Estimates for ideal, clean interfaces

With surrogate r2SCAN+rVV10, we obtain for a film of rhombohedral Bi(01-12) on rhombohedral InBO3(10-14) (remark: this method failed a lab check: work of separation) an interface separation energy of 0.39 J/m².
With surrogate r2SCAN+rVV10, we obtain for Bi(0001) on top of CaO(110) (remark: this method failed a lab check: a work of adhesion's change between two substrates) a work of interfacial separation per unit area of 0.63 J/m².
With surrogate r2SCAN+rVV10, we obtain for a film of hexagonal Hf(0001) on orthorhombic Na2S5(110) (remark: this method failed a lab check: work of separation) an interface separation energy of 3.87 J/m².
With surrogate r2SCAN+rVV10, we obtain for a film of cubic LaS(100) on tetragonal InGaSb2(001) [zincblende (100)] (remark: this method failed a lab check: work of separation) an interface separation energy of 1.28 J/m².
Calculations on a film of cubic YSe(100) on monoclinic Pt3Si(11-1) with surrogate r2SCAN+rVV10 yield an interface separation energy of 2.63 J/m².
Calculations on a film of monoclinic Hf2Te(100) on orthorhombic CrB(111) with surrogate r2SCAN+rVV10 yield an interface separation energy of 2.72 J/m².
Calculations on P213 FeSi(100) on F-43m GaN(100) with surrogate r2SCAN+rVV10 yield an interface separation energy of 4.39 J/m².
Calculations on Cmcm ZrSi2(010) on Pmc21 AlGaN2(110) [wurtzite (10-10)] with surrogate r2SCAN+rVV10 (remark: this method failed a lab check: work of separation) yield an interface separation energy of 2.34 J/m².
With surrogate r2SCAN+rVV10, we obtain for Zn(0001) on B-ended ScB2(0001) (aluminium diboride structure) (remark: this method has passed no lab check, and failed one on pairs that react) a work of interfacial separation per unit area of 2.42 J/m².
Calculations on a film of orthorhombic Co2Si(001) on tetragonal NbIr(101) with surrogate r2SCAN+rVV10 yield an interface separation energy of 4.53 J/m².
With surrogate r2SCAN+rVV10, we obtain for F-43m CuI(110) on C2/m Ga2O3(100) an interface separation energy of 0.24 J/m².
Calculations on P4/nmm ZrS(001) on P4/mmm Ba2Nb5O9(001) with surrogate r2SCAN+rVV10 yield an interface separation energy of 0.95 J/m².
With surrogate r2SCAN+rVV10, we obtain for a film of orthorhombic HfSi(210) on monoclinic Ni5Ge3(110) an interface separation energy of 2.84 J/m².
Calculations on a film of tetragonal Y2Ge2O7(001) on tetragonal SrHBr(001) with surrogate r2SCAN+rVV10 yield an interface separation energy of 0.45 J/m².
With surrogate r2SCAN+rVV10, we obtain for a film of tetragonal SrWO4(001) on trigonal BaSb2O6(10-12) an interface separation energy of 1.04 J/m².
With surrogate r2SCAN+rVV10, we obtain for a film of orthorhombic LaRh(010) on tetragonal LaOCl(001) (remark: this method failed a lab check: work of separation) an interface separation energy of 0.63 J/m².
With surrogate r2SCAN+rVV10, we obtain for a film of trigonal Te(10-10) on tetragonal NbO2(100) an interface separation energy of 0.47 J/m².
Calculations on P63/mmc Ho(10-11) on P63/mmc AuSn(10-11) with surrogate r2SCAN+rVV10 yield an interface separation energy of 2.96 J/m².
Calculations on a film of cubic NbC(100) on hexagonal Co(10-10) with surrogate r2SCAN+rVV10 yield an interface separation energy of 2.84 J/m².
With surrogate r2SCAN+rVV10, we obtain for a film of cubic HoTl(100) on hexagonal YSi2(10-10) an interface separation energy of 2.61 J/m².
With surrogate r2SCAN+rVV10, we obtain for a film of cubic YNi2(111) on orthorhombic PbCl2(001) (remark: this method failed a lab check: work of separation) an interface separation energy of 2.02 J/m².
Calculations on a film of tetragonal RuO2(100) on TaN(10-11) (P-62m) with surrogate r2SCAN+rVV10 yield an interface separation energy of 3.78 J/m².
With surrogate r2SCAN+rVV10, we obtain for Fm-3m Ac(111) on C2/c Cu6Sn5(100) an interface separation energy of 2.1 J/m².
With surrogate r2SCAN+rVV10, we obtain for a film of trigonal SrMg2As2(0001) on cubic PbTe(111) an interface separation energy of 0.78 J/m².
Calculations on Pnma NiSi(011) on I4/mmm Mn2Au(001) with surrogate r2SCAN+rVV10 yield an interface separation energy of 3.31 J/m².
With surrogate r2SCAN+rVV10, we obtain for I4/mcm Mo5Ge3(100) on Fm-3m BaTe(100) (remark: this method failed a lab check: work of separation) an interface separation energy of 1.04 J/m².
With surrogate r2SCAN+rVV10, we obtain for a film of tetragonal TiGa3(001) on hexagonal Ti5Si3(0001) an interface separation energy of 3.14 J/m².
With surrogate r2SCAN+rVV10, we obtain for I4/mcm Fe2B(101) on Pm-3n V3Ge(111) an interface separation energy of 4.51 J/m².
Calculations on a film of tetragonal Ti3Ge(110) on cubic Th(100) with surrogate r2SCAN+rVV10 yield an interface separation energy of 2.67 J/m².
With surrogate r2SCAN+rVV10, we obtain for a film of orthorhombic Ba3GeO(010) on cubic Cs2ZrCl6(100) an interface separation energy of 0.66 J/m².
With surrogate r2SCAN+rVV10, we obtain for Ce(001) on Mo-ended MoB2(0001) (rhombohedral MoB2 structure) (remark: this method has passed no lab check, and failed one on pairs that react) a work of interfacial separation per unit area of 3.22 J/m².
With surrogate r2SCAN+rVV10, we obtain for a film of cubic Mo3Ga(110) on orthorhombic Cu3Al(100) an interface separation energy of 4.08 J/m².